Output of a DFT surrogate for real and hypothetical materials (not simulated directly):

Calculations on tetragonal Ni5Ca3Ba2Ge7 (I-4m2, tetragonal) with ML-DFT-HSE06 yield an estimated energy band gap of 0.00 eV.

With ML-DFT-r2SCAN, we obtain for monoclinic Ni3Ca4O10 (P21/c, monoclinic) an ε_elec from r2SCAN of 8.6.

Calculations on Si vacancy in Zn2SnSiSb4 (I-4) with ML-r2SCAN with HSE06 band edges (remark: further charges may be stable) yield a (+/0) thermodynamic transition level above the valence band edge of 0.01 eV.

With ML-DFT-r2SCAN, we obtain for the (100) facet of orthorhombic NiCo6As (Fmmm, orthorhombic) a specific surface energy of 1.70 J/m².